| crystal | method | remark | Schottky barrier Φ$_{n}$ [eV] |
|---|---|---|---|
| Fd-3m LaNi2(110) on Fdd2 Sr3P4(100) | ML-r²SCAN+rVV10 with HSE06 band edges | this method failed a lab check | 0.3 |
| aluminum nitride (0001)A (P6$_{3}$mc) with a bismuth(0001) (R$\bar{3}$m) overlayer | ML-r²SCAN+rVV10 with HSE06 band edges | this method failed a lab check | 2.5 |
| indium monoselenide (0001) (P6$_{3}$/mmc) with an yttrium dihydride (111) (Fm$\bar{3}$m) overlayer | ML-r²SCAN+rVV10 with HSE06 band edges | this method failed a lab check | 0.1 |
| calcium hexafluoroplatinate (01$\bar{1}$2) (R$\bar{3}$) with a magnesium(10$\bar{1}$0) (P6$_{3}$/mmc) overlayer | ML-r²SCAN+rVV10 with HSE06 band edges | this method failed a lab check | 1.1 |
| BaAgP(10$\bar{1}$0) (P6$_{3}$/mmc) with a silver(100) (Fm$\bar{3}$m) overlayer | ML-r²SCAN+rVV10 with HSE06 band edges | this method failed a lab check | 0.7 |
| Fm-3m Pd(111) on Pmc21 AlGaN2(010) [wurtzite (10-10)] | ML-r²SCAN+rVV10 with HSE06 band edges | this method failed a lab check | 2.5 |
| barium oxide (100) (Fm$\bar{3}$m) with an YGe(001) (Cmcm) overlayer | ML-r²SCAN+rVV10 with HSE06 band edges | this method failed a lab check | 0.1 |
| La$_{2}$Pd$_{2}$O$_{5}$(110) (P4$_{2}$/m) with a hafnium ditelluride (0001) (P$\bar{3}$m1) overlayer | ML-r²SCAN+rVV10 with HSE06 band edges | this method failed a lab check | 1.7 |
| Pnma Ni3B(001) on R-3m NaLuS2(10-14) | ML-r²SCAN+rVV10 with HSE06 band edges | this method failed a lab check | 1.0 |
| Ga$_{4}$GeO$_{8}$(001) (C2/m) with a FeNi$_{3}$(110) (Pm$\bar{3}$m) overlayer | ML-r²SCAN+rVV10 with HSE06 band edges | this method failed a lab check | 0.9 |
| titanium dioxide (112) (I4$_{1}$/amd) with a NbIr$_{3}$(110) (Pm$\bar{3}$m) overlayer | ML-r²SCAN+rVV10 with HSE06 band edges | this method failed a lab check | 0.3 |
| SrBi$_{2}$O$_{4}$(100) (C2/m) with a molybdenum ditelluride (001) (P2$_{1}$/m) overlayer | ML-r²SCAN+rVV10 with HSE06 band edges | this method failed a lab check | 2.6 |
| indium phosphide (110) (F$\bar{4}$3m) with a TiRu(111) (Pm$\bar{3}$m) overlayer | ML-r²SCAN+rVV10 with HSE06 band edges | this method failed a lab check | 0.4 |
| germanium monosulfide (001) (Pnma) with an yttrium dodecaboride (110) (Fm$\bar{3}$m) overlayer | ML-r²SCAN+rVV10 with HSE06 band edges | this method failed a lab check | 1.1 |
| lanthanum ferrite (110) (Pnma) with a cobalt(0001) (P6$_{3}$/mmc) overlayer, lattice match 3 | ML-r²SCAN+rVV10 with HSE06 band edges | this method failed a lab check | 1.5 |
| tellurium dioxide (101) (P4$_{1}$2$_{1}$2) with a V$_{3}$Ge(111) (Pm$\bar{3}$n) overlayer | ML-r²SCAN+rVV10 with HSE06 band edges | this method failed a lab check | 1.5 |